{"compound": "GaAlS3(010)", "space_group": "No. 8", "system": "from the bulk band edges", "method": "ML-r2SCAN+rVV10", "valence band maximum below the vacuum level [eV]": 6.35}
{"compound": "amorphous SiO2/HfO2 with an oxide layer of 50% Po and 50% Lu", "method": "ML-DFT-r2SCAN", "remark": "a learned potential made the glass; this method failed a lab check; the HfO2 is largely crystalline", "change in threshold voltage [V]": -0.707}
{"compound": "MgTe", "space_group": "No. 194", "system": "lithium interstitial", "method": "ML-DFT-HSE06", "remark": "further charges may be stable", "(+1/0) level relative to the valence band maximum [eV]": 1.51}
{"compound": "SrAl3Si(110)", "space_group": "No. 107", "method": "ML-DFT-r2SCAN", "vacuum work function [eV]": 3.67}